* monoclinic InPoCl (P2₁/c): ML-r2SCAN and r2SCAN+rVV10 static dielectric constant κ 11.4
* triclinic LiFe₃CoS₂Br₂Cl₆ (P-1): ML-r2SCAN+U+rVV10 effective hole mass 7.6 m₀
* K4Ta2CoPtS12 (Cm): ML-r2SCAN+rVV10 E_form -0.99 eV/atom
* tetragonal Zr₂CoNiIr₂Al₂(110) surface (P-4m2): ML-r2SCAN surface energy σ 2.01 J m-2